# Learned estimates of DFT results for possibly hypothetical materials (not first-principles results)

| Formula | Space group | System | Functional | Remark | Result |
|---|---|---|---|---|---|
| orthorhombic HgSiN2 | Pna2_1, orthorhombic | - | ML-r2SCAN | - | lattice contribution to the thermal conductivity at 300 K (directional average, single isotope per element, r2SCAN + BTE) 5 W m⁻¹ K⁻¹ |
| monoclinic MgIn4O7(31-1) surface | C2/c, monoclinic | from the bulk band edges | ML-HSE06 | - | ionization energy 7.6 eV |
| tetragonal Cu4Pd2Te(001) surface | P4/nmm, tetragonal | - | ML-RPBE | - | E_ads of NH2 (RPBE) 1.2 eV |
| trigonal MnAg2Te2(10-11) surface | P-3m1, trigonal | - | ML-r2SCAN+rVV10 | - | ionization energy 4.8 eV |
| SiAlLaON glass (16.8 at.% Si, 12.6 at.% Al, 8.8 at.% La, 54.4 at.% O and 7.4 at.% N) | - | - | ML-r2SCAN | a learned potential made the glass | static dielectric constant 11 |
| rhombohedral Hf3Ga3N(01-12) surface | R-3m, rhombohedral | - | ML-PBEsol | - | specific surface energy 1.7 J/m^2 |
| zirconium-cobalt metallic glass (59 at.% Zr and 41 at.% Co) | - | - | ML-r2SCAN | a learned potential made the glass | energy of formation ΔEf -0.1 eV atom⁻¹ |
| orthorhombic La2Ti3BO10 | C222, orthorhombic | - | ML-r2SCAN+U | - | intraband plasma frequency 1.4 eV |
| triclinic Li2La4TaAsO12 | P1, triclinic | - | ML-r2SCAN | - | electronic dielectric constant 4.3 |
| monolayer Sb2Te3/Pb(100) interface | - | - | ML-r2SCAN+rVV10 with HSE06 band edges | this method failed a lab check | barrier height ΦBn -0.2 eV |
| a-Si30.8La5O54.6N9.6 | - | - | ML-r2SCAN+rVV10 | a learned potential made the glass | energy of formation ΔEf -2.8 eV atom⁻¹ |
| monoclinic SbXe2F9 | Cc, monoclinic | - | ML-r2SCAN+rVV10 | - | bulk modulus K 15 GPa |
| BaMg11Ag | C2/m | - | ML-r2SCAN | - | E_form -0.1 eV atom⁻¹ |
| Y3RuSb6 | Pbcm | - | ML-r2SCAN+rVV10 | - | bulk modulus K 77 GPa |
| amorphous Sb93Zn7 oxide | - | - | ML-r2SCAN+rVV10 | a learned potential made the glass | energy of formation ΔEf -1.4 eV atom⁻¹ |
| orthorhombic InGeSiAs | I2_12_12_1, orthorhombic | Si_Ge + Ge_Si antisite pair, charge: 0 | ML-r2SCAN | - | energy cost of swapping two nearby atoms 0.0 eV |
| Sc(0001) on N-ended Ta2N(0001) (ε-Fe2N structure) | - | - | ML-r2SCAN+rVV10 | this method failed a lab check | interfacial cleavage energy 5.0 J/m^2 |
| monoclinic Na3MgCo2O6 | C2, monoclinic | - | ML-HSE06 | - | electronic dielectric constant 4.5 |
| rhombohedral Sr2Al2O5 | R3m, rhombohedral | - | ML-G0W0 with spin-orbit coupling | - | predicted band-gap energy 5.5 eV |
| monoclinic Rb3HgF6(010) surface | P2_1/c, monoclinic | - | ML-r2SCAN | - | ionization energy 6.4 eV |
| orthorhombic Zr3Mo2N8(131) surface | Cmce, orthorhombic | - | ML-r2SCAN | - | ionization energy 5.6 eV |
| Dy3CdO2(BH4)2Cl3F2 | P3 | - | ML-r2SCAN+rVV10, averaged at 300 K | - | average hole effective mass 2.7 mₑ |
| amorphous Nb2Hf2O9 on GaN | - | - | ML-r2SCAN with hybrid band edges | a learned potential made the glass; this method failed a lab check | conduction-band offset ΔEc (Nb2Hf2O9 relative to GaN) 1.0 eV |
| tetragonal Al10V8NiPt | P4/mmm, tetragonal | - | ML-r2SCAN | - | intraband plasma frequency 2.7 eV |
| Ca0.5Pb0.5HfO3/Ca0.5Pb0.5ZrO3 on KTa0.5Nb0.5O3(001) | - | - | an ML model of a dielectric-dependent hybrid with spin–orbit coupling | this method failed a lab check | valence-band offset (Ca0.5Pb0.5HfO3 minus Ca0.5Pb0.5ZrO3) -0.1 eV |
| hexagonal InC | P-6m2, hexagonal | carbon vacancy diffusion, path: the easiest | ML-r2SCAN on a learned potential's paths | - | migration energy 2.0 eV |
| a-Zr25.2Y10.8O58.9N5.1 | - | - | ML-r2SCAN+rVV10 | a learned potential made the glass | density 5.4 g/cm3 |
| monoclinic TaAsO5(30-2) surface | P2_1/c, monoclinic | from the bulk band edges | ML-r2SCAN | - | ionization energy 9.1 eV |
| BaSrRuMoO6 | F-43m | (110) surface | ML-r2SCAN | - | specific surface energy 1.4 J/m^2 |
| tetragonal Ni8Sn3Mo2W2(103) surface | I4/mmm, tetragonal | - | ML-r2SCAN | - | specific surface energy 1.8 J/m^2 |
| cubic ScIr6Cu | Fm-3m, cubic | - | ML-r2SCAN | - | intraband plasma frequency 5.5 eV |
| monoclinic TmSc3O6 | P2_1/m, monoclinic | - | ML-r2SCAN+rVV10 | - | bulk modulus K 193 GPa |